Output of a DFT surrogate for real and hypothetical materials (not simulated directly)

ML-r2SCAN with HSE06's shift run on a-Ti0.39Ca0.37Ta0.24O1.524N0.151 (remark: a learned potential made the glass; this method failed a lab check) finished: estimated band gap energy by the Tauc method = 4.1 eV
ML-r2SCAN+rVV10 run on P (phosphorus) (Cmce), single rhodium impurity atom finished: enthalpy of solution from the pure element = 0.2 eV
ML-r2SCAN+rVV10 run on PbCu2F8 (C2/m) finished: K_0 = 59 GPa
ML-r2SCAN+rVV10 with HSE06 band edges run on rhombohedral thallium bismuth telluride (0001)/orthorhombic Ba2ZnBi2 (110) heterojunction finished: valence band step from Ba2ZnBi2 to TlBiTe2 = -1.0 eV
ML-DFT-r2SCAN run on Sr2IrCu3Al4 (P-4m2) finished: enthalpy of formation = -0.4 eV atom⁻¹
ML-r2SCAN+rVV10 run on amorphous B69C13O18 at 2.451 g/cm³ (remark: a learned potential made the glass) finished: energy of formation from the elements = -0.3 eV atom⁻¹
ML-r2SCAN+rVV10 run on NpCuSn6Ge6 (010) (Pmmn) finished: surface energy σ = 0.9 J/m²
ML-DFT-r2SCAN run on amorphous SiO2/HfO2 with an oxide layer of 75% Ba and 25% Ge (remark: a learned potential made the glass; this method failed a lab check; the HfO2 is largely crystalline) finished: V_t shift = -1.13 V
ML-r2SCAN+rVV10 with HSE06 band edges run on tetragonal zinc tin phosphide (100)/tetragonal copper indium sulfide (110) heterojunction finished: valence band step from CuInS2 to ZnSnP2 = 0.1 eV
ML-r2SCAN+rVV10 run on a-Ge26Te55Se19 (remark: a learned potential made the glass) finished: modulus of elasticity = 19 GPa
ML-DFT-r2SCAN run on W53Zr29Ti18 metallic glass (remark: a learned potential made the glass; the modulus is about 15% above a fully relaxed glass's) finished: modulus of elasticity = 118 GPa
ML-r2SCAN with HSE06 band edges run on Ta2FePtSn2 (I-42d), Sb-for-Sn substitution (Sb_Sn) (remark: further charges may be stable) finished: (+1/0) level relative to the valence band maximum = 1.4 eV